Machine-learning estimates for possibly hypothetical materials (not simulated directly)

[ML-r2SCAN meta-GGA] Ra3Al10GeO20 (010) (C2/m, No. 12), from the bulk band edges: ionization energy = 6.95 eV
[ML-r2SCAN+rVV10] ordered Ca3Si0.25Ge0.75O (P21/c, No. 14), for T = 300 K: isotopically pure lattice thermal conductivity = 2.04 W/(m K)
[ML-r2SCAN meta-GGA] MgMn6Sn6 (P6/mmm, No. 191), neutral Vac_Sn, Sn-rich regime: formation energy = 1.30 eV
[ML-r2SCAN meta-GGA] Pb2Y2S5 (Cmcm, No. 63): predicted band gap = 2.00 eV
[ML-r2SCAN+U and HSE06] Cs8Nd4MgW3O18 (P1, No. 1): static dielectric constant = 16.4
[ML-HSE06 hybrid DFT] non-crystalline As43Si24Se28Ga5 (remark: a learned potential made the glass): predicted gap without tail states = 2.06 eV
[ML-r2SCAN+rVV10 with HSE06 band edges] F-43m GaN(110) on P21/c Ba3As14(010): valence offset (film less substrate) = -1.08 eV
[ML-r2SCAN+rVV10] K2BeGeS4 (C2, No. 5), for T = 300 K: isotopically pure lattice thermal conductivity = 1.34 W/(m K)
[ML-r2SCAN meta-GGA] CuAuGe (112) (I-4m2, No. 119): work function = 4.76 eV
[ML-r2SCAN+rVV10] non-crystalline Ni48Te12Se40 (remark: a learned potential made the glass): Young's modulus = 38.6 GPa
[ML-r2SCAN meta-GGA] YMo on amorphous SiO2 (remark: a learned potential made the glass; this method failed a lab check): effective work function = 3.16 eV
[ML-r2SCAN+rVV10] AlAsS3 (Pnma, No. 62), for T = 300 K: isotopically pure lattice thermal conductivity = 3.9 W/(m K)
[ML-r2SCAN+rVV10] Ti4VB2S2 (Cmce, No. 64): shear modulus = 114 GPa
[ML-r2SCAN meta-GGA] CsZn4As3 (P-6, No. 174), for T = 300 K: isotopically pure lattice thermal conductivity = 1.42 W/(m K)
[ML-r2SCAN meta-GGA] Ca15Zn6Si4Ni11 (Pnma, No. 62), neutral Vac_Ni, Ni-rich regime: formation energy = 0.45 eV
[ML-r2SCAN+rVV10] RbK2NpS4 (P2/m, No. 10): formation energy = -1.54 eV per atom